In place of calculations or measurements, all entries below give a machine-learned model's estimate of what the named method would yield. Some random noise has been added.

Method: ML-r²SCAN; property: interfacial work of separation; structure: Cr(110) on TaC(110) (rock salt type) with oxygen at 0.14 monolayer coverage trapped beneath the film (remark: not checked against measurements); value: 4.25 J/m2.
For S on Ge's site next to interstitial S in diamond-cubic Ge (Fd-3m), the ML-HSE binding energy E_b for neutral defects (positive = bound) is 1.57 eV.
When the H–Li complex (H$_\text{O}$–Li$_\text{i}$) in rutile tin(IV) oxide (P4$_{2}$/mnm) is treated with ML-HSE, the binding energy (positive if they attract) (between neutral defects) is 0.82 eV.
The stepwise interstitial binding energy obtained with ML-HSE for a monovacancy with four C substituted in its first shell in germanium after capturing the titanium interstitial (remark: all defects neutral) is 5.19 eV.
